ML-DFT-PBEsol predicts that Rh4Be4Hf3Pr in P-3m1 has a G of 42.4 GPa.
ML-r²SCAN+rVV10 gives ZrAl15As16 in I-42m a G of 33.1 GPa.
ML-DFT-r2SCAN predicts that Ti9Nb9Zn17Ge37 in Immm has a G of 74 GPa.
ML-DFT-r2SCAN gives Sc2Mn2Al2FeAg in Cmcm a G of 53 GPa.